Machine-learning estimates, not calculations

Q: What does ML-estimated r²SCAN+rVV10 give for Fm-3m Co2MnSn(100) on P4/mmm CoPt(001)?
A: The work of separation is 4.5 J/m².

Task: estimate the ML-estimated r²SCAN+rVV10 result for a cubic YPt₃(110)/tetragonal Tb₂O₂Te(103) junction (remark: this method failed a lab check: work of separation).
Answer: work of separation 2.1 J/m²

Q: What does ML-estimated r²SCAN+rVV10 give for a tetragonal WSi₂(001)/cubic Pt(100) junction?
A: The work of separation is 5.4 J/m².

Task: estimate the ML-estimated r²SCAN+rVV10 result for a cubic LaRh₂(100)/cubic ZrMo₂(100) junction.
Answer: work of separation 5.1 J/m²

Q: What does ML-estimated r²SCAN+rVV10 give for an orthorhombic Nb₅B₆(010)/cubic YZn(100) junction?
A: The work of separation is 3.7 J/m².

Q: What does ML-estimated r²SCAN+rVV10 give for a cubic TaIr₃(111)/hexagonal K₃P(0001) junction (remark: this method failed a lab check: work of separation)?
A: The work of separation is 1.1 J/m².

Q: What does ML-estimated r²SCAN+rVV10 give for Im-3m V(110) on Ibam SiSe2(110) (remark: this method failed a lab check: work of separation)?
A: The work of separation is 1.5 J/m².

Q: What does ML-estimated r²SCAN+rVV10 give for an orthorhombic LaInO₃(100)/orthorhombic LaYO₃(100) junction?
A: The work of separation is 2.6 J/m².

Task: estimate the ML-estimated r²SCAN+rVV10 result for a hexagonal WN(0001)/cubic TaIr₃(111) junction.
Answer: work of separation 7.4 J/m²

Task: estimate the ML-estimated r²SCAN+rVV10 result for a monoclinic Cu₂GeSe₃(010)/cubic Mg₂Si(110) junction.
Answer: work of separation 1.3 J/m²

Task: estimate the ML-estimated r²SCAN+rVV10 result for a cubic TiC(100)/tetragonal InGaSb₂(001) [zincblende (100)] junction (remark: this method failed a lab check: work of separation).
Answer: work of separation 1.1 J/m²

Task: estimate the ML-estimated r²SCAN+rVV10 result for a cubic KF(100)/cubic SrN₂O₆(100) junction.
Answer: work of separation 0.2 J/m²

Task: estimate the ML-estimated r²SCAN+rVV10 result for a cubic FeNi₃(111)/trigonal AlAsO₄(0001) junction (remark: this method failed a lab check: work of separation).
Answer: work of separation 1.4 J/m²

Task: estimate the ML-estimated r²SCAN+rVV10 result for a cubic Li(100)/hexagonal Pt₂Ge(10-10) junction.
Answer: work of separation 2.8 J/m²

Task: estimate the ML-estimated r²SCAN+rVV10 result for a hexagonal NbAu₂(10-10)/rhombohedral Zr₃O(10-11) junction.
Answer: work of separation 3.9 J/m²

Task: estimate the ML-estimated r²SCAN+rVV10 result for P-31m Ta2N(10-10) on R-3m KLuS2(10-14) (remark: this method failed a lab check: work of separation).
Answer: work of separation 1.2 J/m²

Task: estimate the ML-estimated r²SCAN+rVV10 result for an orthorhombic FeP₂(101)/tetragonal KN₃(112) junction.
Answer: work of separation 0.5 J/m²

Q: What does ML-estimated r²SCAN+rVV10 give for an orthorhombic Te₂SO₇(110)/orthorhombic Mg₂PN₃(100) junction?
A: The work of separation is 1.2 J/m².

Q: What does ML-estimated r²SCAN+rVV10 give for Im-3m W(110) on Pnma BaH2(011) (remark: this method failed a lab check: work of separation)?
A: The work of separation is 1.9 J/m².

Q: What does ML-estimated r²SCAN+rVV10 give for a cubic Cu₃NbS₄(110)/monoclinic LaTaO₄(001) junction?
A: The work of separation is 1 J/m².

Task: estimate the ML-estimated r²SCAN+rVV10 result for a tetragonal CoSn₂(110)/orthorhombic Cu₃Al(100) junction.
Answer: work of separation 2.1 J/m²

Task: estimate the ML-estimated r²SCAN+rVV10 result for a cubic ScS(100)/hexagonal Dy(10-10) junction.
Answer: work of separation 1.4 J/m²

Q: What does ML-estimated r²SCAN+rVV10 give for P21/m HfSe3(001) on Fm-3m Xe(111)?
A: The work of separation is 0.2 J/m².

Q: What does ML-estimated r²SCAN+rVV10 give for a cubic YP(100)/cubic TaIr₃(111) junction?
A: The work of separation is 2.6 J/m².